A fitted model's guesses for real and hypothetical materials:

According to ML-DFT (r2SCAN), amorphous Zr69Sc31 oxynitride with 47% N (remark: a learned potential made the glass) has a low-frequency dielectric constant of 27.9.
At the ML-r2SCAN+rVV10 level, C$_{4}$H$_{10}$Br$_{2}$N$_{2}$NiO$_{2}$ in P2$_{1}$/c shows a hole mass of 7.2 m₀.
According to ML-r2SCAN+rVV10, SrAl$_{4}$O$_{7}$(100) deposited on ZnSb$_{2}$O$_{6}$(100) (remark: this method failed a lab check) has a work of separation of 1.31 J/m2.
At the ML-DFT (r2SCAN) level, the (01-1) surface of Sr6MnNbTe5S3 in P1 shows a surface energy γ of 0.44 J/m2.